ML-r2SCAN gives IrNiCuW [I-4m2, No. 119] a rms Fermi velocity of 3.8 ×10⁵ m/s.
ML-r2SCAN predicts that ClGa12B6 [Cmmm] has a rms Fermi velocity of 6.3 ×10⁵ m/s.
ML-r2SCAN gives BiCuHf2 [P2_1/m, No. 11] a rms Fermi velocity of 3.7 ×10⁵ m/s.
ML-r²SCAN+U+rVV10 predicts that Cr2CsBr8 [P-1, No. 2] has a rms Fermi velocity of 1.0 ×10⁵ m/s.
ML-r2SCAN gives Sr2Ni3CuGa4 [P-4m2] a rms Fermi velocity of 5.0 ×10⁵ m/s.
ML-r2SCAN predicts that VNi2Mo2Pt31Rh2 [P4/mmm] has a rms Fermi velocity of 2.7 ×10⁵ m/s.
ML-r2SCAN gives CuPdCeTe2 [P4/nmm, No. 129] a rms Fermi velocity of 3.3 ×10⁵ m/s.
ML-r²SCAN+rVV10 predicts that Ba2Ag3PdSn4 [P-4m2] has a rms Fermi velocity of 6.7 ×10⁵ m/s.
ML-r2SCAN predicts that ZnCu5Pt2 [Pbam, No. 55] has a rms Fermi velocity of 8 ×10⁵ m/s.
ML-r2SCAN gives Mn3Pd12Ge [P4/mmm] a rms Fermi velocity of 3.4 ×10⁵ m/s.
ML-r2SCAN predicts that Zn2Sn [Imm2] has a rms Fermi velocity of 11 ×10⁵ m/s.
ML-r2SCAN gives HfRh2Sb2 [Pmmn] a rms Fermi velocity of 4.0 ×10⁵ m/s.
ML-r2SCAN predicts that Sr5Ga2O4 [C2/c] has a rms Fermi velocity of 4.4 ×10⁵ m/s.
ML-r2SCAN predicts that RhAg4Sc5 [P4/mmm, No. 123] has a rms Fermi velocity of 5.1 ×10⁵ m/s.
ML-r2SCAN predicts that ordered Y2Zr1.75Ti0.25GaSb [Cmmm, No. 65] has a rms Fermi velocity of 2.3 ×10⁵ m/s.
ML-r2SCAN gives ordered ScTiSn0.5Ge3.5 [P-31m, No. 162] a rms Fermi velocity of 4.9 ×10⁵ m/s.
ML-r2SCAN gives Al2MgNi6 [P4_2/mnm, No. 136] a rms Fermi velocity of 2.9 ×10⁵ m/s.
ML-r2SCAN gives Sn4TaMg [I4/mcm, No. 140] a rms Fermi velocity of 5.5 ×10⁵ m/s.
ML-r2SCAN predicts that ordered TiPdAs0.5P0.5 [P4mm, No. 99] has a rms Fermi velocity of 2.4 ×10⁵ m/s.
ML-r2SCAN gives Sn4Zr3ZnRa2 [P-4m2, No. 115] a rms Fermi velocity of 2.8 ×10⁵ m/s.
ML-r2SCAN predicts that IrNb2P2 [C2/m, No. 12] has a rms Fermi velocity of 3.5 ×10⁵ m/s.
ML-r2SCAN gives CuPd4Y5 [P4/mmm, No. 123] a rms Fermi velocity of 6.4 ×10⁵ m/s.
ML-r2SCAN predicts that La3SiZn [C2/m, No. 12] has a rms Fermi velocity of 2.3 ×10⁵ m/s.
ML-r2SCAN predicts that Zr6MgIn2 [C2/m] has a rms Fermi velocity of 2.9 ×10⁵ m/s.
ML-r2SCAN predicts that MgPdOZn [I-4m2, No. 119] has a rms Fermi velocity of 7.5 ×10⁵ m/s.
ML-r2SCAN predicts that Y2GePd [P4/mmm, No. 123] has a rms Fermi velocity of 6.0 ×10⁵ m/s.
ML-r2SCAN predicts that Al3Mg [Pnma, No. 62] has a rms Fermi velocity of 10 ×10⁵ m/s.
ML-r2SCAN predicts that TiTa6Pd [Amm2] has a rms Fermi velocity of 4.2 ×10⁵ m/s.
ML-r2SCAN predicts that Ga5Au3La2 [C2, No. 5] has a rms Fermi velocity of 5.3 ×10⁵ m/s.
ML-r2SCAN predicts that Sb6Ta2Al [P-1] has a rms Fermi velocity of 4.0 ×10⁵ m/s.
ML-r2SCAN gives Y8AlZn2 [C2/m] a rms Fermi velocity of 2.2 ×10⁵ m/s.
ML-r²SCAN+rVV10 predicts that Ni7Fe7La2Sb8 [P-3m1, No. 164] has a rms Fermi velocity of 2.6 ×10⁵ m/s.